ML-DFT-HSE06 predicts that BaAl2GeO6 [C2, no. 5] has a high-frequency dielectric constant ε∞ of 2.74.

ML-DFT-PBEsol predicts that the (201) surface of Ti4SiHf3 [P4/mmm] has a surface energy of 2.06 J m-2.

ML-DFT-r2SCAN gives the (10-11) surface of KLi6NbO6 [R-3m] a surface energy of 0.73 J m-2.

ML-DFT-r2SCAN gives crystalline V on amorphous SiO2 (remark: a learned potential made the glass) an unrelaxed work of separation of 2.91 J m-2.

ML-HSE06 + spin-orbit coupling gives a Zn0.5625Mg0.4375S0.75Te0.25/Ge heterostructure, (001) orientation, at the in-plane lattice constant of ZnSe (remark: this method failed a lab check) a CBO (Ge relative to Zn0.5625Mg0.4375S0.75Te0.25) of -0.23 eV.

ML-DFT-HSE06 predicts that Co3O2F4 [P-1, no. 2] has a predicted band gap of 1.89 eV.

ML-DFT-r2SCAN predicts that ZnO2 [C2/m] has a modulus of rigidity of 50 GPa.

ML-r2SCAN+rVV10 gives SiAs4Se8 [P-1, no. 2] (remark: without LO-TO splitting) a highest Γ-point phonon frequency of 422 cm^-1.